Within ML-DFT-r2SCAN, Na5Ca3Ag4Te3F9 (Pm) is found to have an electronic permittivity of 4.18.

ZrSi2O6 (P-31m, trigonal) was studied in ML-DFT-HSE06, where its electronic permittivity equals 3.78.

Rb4Be2Cd5Se4O17 (R-3, rhombohedral) was studied in ML-DFT-r2SCAN, where its electronic permittivity by r2SCAN equals 3.15.

Ca(NH3)2Br2 (Pnma, orthorhombic) was studied in ML-r²SCAN and r²SCAN+rVV10, where its electronic permittivity equals 2.74.

Within ML-r²SCAN+U and HSE06, Tl3CoO4 (Pmn21) is found to have an electronic permittivity of 6.21.

Within ML-DFT-r2SCAN, Pr3O4Cl (R3m, rhombohedral) is found to have an electronic permittivity of 3.96.

Within ML-DFT-r2SCAN, BaLi2Pa2BeSe2O14 (C2/c, monoclinic) is found to have an electronic permittivity by r2SCAN of 3.82.

MgSrO2 (P-4m2, tetragonal) was studied in ML-DFT-r2SCAN, where its electronic permittivity by r2SCAN equals 3.20.

MgZnIn2Te7 (I4/m, tetragonal) was studied in ML-DFT-r2SCAN, where its electronic permittivity equals 11.2.

Sr3Si6O12N2 (P-3) was studied in ML-DFT-r2SCAN, where its electronic permittivity equals 2.87.

CsY2AgSe4 (P-1) was studied in ML-r²SCAN+rVV10 and HSE06, where its electronic permittivity equals 5.70.

Eu3LaH9 (Cm, monoclinic) was studied in ML-DFT-r2SCAN, where its electronic permittivity by r2SCAN equals 7.36.

Within ML-DFT-HSE06, CrMo31O48 (R3, rhombohedral) is found to have an electronic permittivity of 6.86.

LaZn3(PuN2)2F5 (Cm, monoclinic) was studied in ML-DFT-r2SCAN, where its electronic permittivity by r2SCAN equals 5.51.

Within ML-DFT-r2SCAN, K6Pb2O5 (P-1, triclinic) is found to have an electronic permittivity of 3.34.

NaVO2F2 (P2_1/c, monoclinic) was studied in ML-DFT-r2SCAN, where its electronic permittivity equals 3.16.

TlSc3O5 (Cmcm, orthorhombic) was studied in ML-DFT-r2SCAN, where its electronic permittivity equals 4.98.

Within ML-DFT-r2SCAN, ZnSnF6 (zinc hexafluorostannate) (R-3, rhombohedral) is found to have an electronic permittivity by r2SCAN of 2.27.

ordered Ba0.5Sr0.5Y2O4 (Pmc2_1, orthorhombic) was studied in ML-DFT-HSE06, where its electronic permittivity equals 3.73.

Within ML-DFT-r2SCAN, Sr3MnPtO6 (R-3c, rhombohedral) is found to have an electronic permittivity of 4.68.

Within ML-DFT-r2SCAN, GaCl3 (R-3c) is found to have an electronic permittivity of 3.84.

Within ML-DFT-HSE06, Na2Fe(AsO4)2·2H2O (P-1, triclinic) is found to have an electronic permittivity of 2.75.

KRb4Tb2TlBr6Cl6 (Fm-3m, cubic) was studied in ML-DFT-HSE06, where its electronic permittivity equals 2.65.

Within ML-HSE06, on the structure from r²SCAN, Y4C3 (I-43d, cubic) is found to have an electronic permittivity in HSE06 of 12.9.

Within ML-DFT-HSE06, RhAlO3 (R32, rhombohedral) is found to have an electronic permittivity of 5.45.

Lu2SnO4 (P2/c, monoclinic) was studied in ML-DFT-r2SCAN, where its electronic permittivity by r2SCAN equals 4.94.

Rb6TaV2Ag3S12 (P21) was studied in ML-DFT-HSE06, where its electronic permittivity equals 3.98.

MgBe7Te8 (C2, monoclinic) was studied in ML-DFT-HSE06, where its electronic permittivity equals 6.56.

Within ML-DFT-HSE06, Mg4V2Cd2Mo2S13 (P1, triclinic) is found to have an electronic permittivity of 6.82.

Within ML-DFT-r2SCAN, La8LuSc5B2O24 (Pccm, orthorhombic) is found to have an electronic permittivity of 4.39.

Be2GeO4 (Cmc2_1, orthorhombic) was studied in ML-DFT-r2SCAN, where its electronic permittivity by r2SCAN equals 3.34.

CaLaFeRhO6 (Pc, monoclinic) was studied in ML-DFT-HSE06, where its electronic permittivity equals 8.8.